Estimates for ideal, clean interfaces

body-centered cubic Na (110) on a t-HfO₂ (100) substrate | estimated r²SCAN+rVV10 (remark: this method failed a lab check: work of separation) | work of separation W_sep 0.7 J m-2
Pnma CoB(210) on Fm-3m CaF2(110) | estimated r²SCAN+rVV10 (remark: this method failed a lab check: work of separation) | work of separation W_sep 0.7 J m-2
tetragonal NbP (001) on a monoclinic HfO₂ (111̄) substrate | estimated r²SCAN+rVV10 (remark: this method failed a lab check: work of separation) | work of separation W_sep 2.3 J m-2
V-terminated V₃Si (001)/Ce (001) interface | estimated r²SCAN+rVV10 (remark: this method has passed no lab check, and failed one on pairs that react) | work of separation W_sep 3.1 J m-2
hexagonal CuScO₂ (101̄0) on a cubic NaF (100) substrate | estimated r²SCAN+rVV10 | work of separation W_sep 0.6 J m-2
tetragonal Nb₅Si₃ (110) on a tetragonal Ir₃Si (001) substrate | estimated r²SCAN+rVV10 | work of separation W_sep 5.1 J m-2
CrB-type TaB (111) on a tetragonal ZnGeAs₂ (100) substrate | estimated r²SCAN+rVV10 (remark: this method failed a lab check: work of separation) | work of separation W_sep 2.2 J m-2
P63mc AlN(11-20) on P-3m1 Cs2PtC2(10-10) | estimated r²SCAN+rVV10 | work of separation W_sep 0.7 J m-2
hexagonal TaSi₂ (0001) on a monoclinic Bi₂Se₃O₁₀ (100) substrate | estimated r²SCAN+rVV10 (remark: this method failed a lab check: work of separation) | work of separation W_sep 2.4 J m-2
B2 LiTl (100) on a cubic Rb₂SnCl₆ (110) substrate | estimated r²SCAN+rVV10 (remark: this method failed a lab check: work of separation) | work of separation W_sep 1.4 J m-2
TaN (112̄0) (P6̄m2) on a bcc Cs (111) substrate | estimated r²SCAN+rVV10 | work of separation W_sep 0.8 J m-2
PbWO₄ (001)/Sb (0001) interface | estimated r²SCAN+rVV10 (remark: this method failed a lab check: a work of adhesion's change between two substrates) | work of separation W_sep 0.3 J m-2